Within ML-r2SCAN+U shifted to the HSE06 gap, Fr2NaNi2F7 (I4/mmm) is found to have an absorption coefficient at 589 nm from direct transitions of 0.0 per μm.
CsCaSiO3(OH) (#4) was studied in ML-r2SCAN shifted to the HSE06 gap, where its absorption coefficient at 589 nm from direct transitions equals 0.0 per μm.
NOBrF4 (#108) was studied in ML-r2SCAN+rVV10 shifted to the HSE06 gap, where its absorption coefficient at 589 nm from direct transitions equals 0.0 per μm.
Within ML-r2SCAN shifted to the HSE06 gap, Y5Sc4GaO15 (#15) is found to have an absorption coefficient at 589 nm from direct transitions of 0.0 per μm.
YAgThTe4 (#11) was studied in ML-r2SCAN shifted to the HSE06 gap, where its absorption coefficient at 589 nm from direct transitions equals 9.0 per μm.
S24H40N2Si2 (#2) was studied in ML-r2SCAN+rVV10 shifted to the HSE06 gap, where its absorption coefficient at 589 nm from direct transitions equals 0.0 per μm.
Ba3CoRu2O9 (#14) was studied in ML-r2SCAN+U shifted to the HSE06 gap, where its absorption coefficient at 589 nm from direct transitions equals 0.0 per μm.
La2CeAl3In2Ga4Se18 (#15) was studied in ML-r2SCAN+rVV10 shifted to the HSE06 gap, where its absorption coefficient at 589 nm from direct transitions equals 0.1 per μm.